Calculated results with some random noise added

We ran approximate HSE06 on the Cl_O-N_O pair in β-Ga2O3 and found that its charge-neutral pair binding energy is 2.71 eV.
We ran approximate HSE06 on the 1NN complex of one Te atom in place of a host Si atom with the Si vacancy in silicon (remark: the host may rearrange around v_Si(-2)) and found that its pair binding energy at total charge -1 is 2.82 eV.